hexagonal WN(0001)/orthorhombic Ba₂ZnBi₂(011) | ML-r²SCAN+rVV10 with HSE06 band edges (remark: this method failed a lab check) | n-type Schottky barrier height: 0.22 eV